WS2 [Amm2], S_i diffusion, path: the easiest
functional: ML-HSE06 on a learned potential's paths
migration energy: 0.21 eV

Ra3Sc3WN7 [F-43m]
functional: ML-r2SCAN
isotope-pure κph at T = 300 K, averaged over directions (BTE, r2SCAN): 3.13 W/m·K